# Learned estimates of DFT results for known or invented materials (not calculations)

With ML-PBEsol, we obtain for CaNi₂P₂ [I4/mmm, No. 139] a resistivity ρ at 300 K of 14.7 μΩ cm.

With ML-r2SCAN, we obtain for Cu₅Si₂S₇ [C2, No. 5] a resistivity ρ at 300 K of 68 μΩ cm.

Calculations on ZnFeSi₂Au₃ [Pmmn, No. 59] with ML-r2SCAN yield a resistivity ρ at 300 K of 41.1 μΩ cm.

Calculations on LuCoC₂ [Amm2, No. 38] with ML-r2SCAN yield a resistivity ρ at 300 K of 46 μΩ cm.

With ML-r2SCAN, we obtain for Zr₂TiN₃ [I4/mmm, No. 139] a resistivity ρ at 300 K of 26.4 μΩ cm.

With ML-r2SCAN, we obtain for Th₄ZnSiNi₂As₅ [R-3m, No. 166] a resistivity ρ at 300 K of 54 μΩ cm.

With ML-r2SCAN, we obtain for Ho3Pt6In2 [Im-3m] a resistivity ρ at 300 K of 67 μΩ cm.

With ML-r2SCAN, we obtain for Ti₉Si₇ [I-42m, No. 121] a resistivity ρ at 300 K of 111 μΩ cm.

Calculations on LiY₃ [C2/m, No. 12] with ML-r2SCAN yield a resistivity ρ at 300 K of 126 μΩ cm.

With ML-r2SCAN, we obtain for MnCoPtAl [P4/nmm] a resistivity ρ at 300 K of 8.8 μΩ cm.

Calculations on YCl₄N₄ [P6₃/mmc, No. 194] with ML-r2SCAN yield a resistivity ρ at 300 K of 77 μΩ cm.

Calculations on Ca₂MgAu₂ [Immm, No. 71] with ML-PBEsol with spin–orbit coupling yield a resistivity ρ at 300 K of 15.0 μΩ cm.

Calculations on LaScCuSbRh₄ [P-62m, No. 189] with ML-r2SCAN yield a resistivity ρ at 300 K of 25.8 μΩ cm.

Calculations on Y₂Co₂In [Cmmm, No. 65] with ML-r2SCAN yield a resistivity ρ at 300 K of 32.6 μΩ cm.

Calculations on LaNi2 [Fd-3m] with ML-r2SCAN yield a resistivity ρ at 300 K of 30.5 μΩ cm.

Calculations on Hf4SiAsN2 [Cmcm] with ML-r2SCAN yield a resistivity ρ at 300 K of 55 μΩ cm.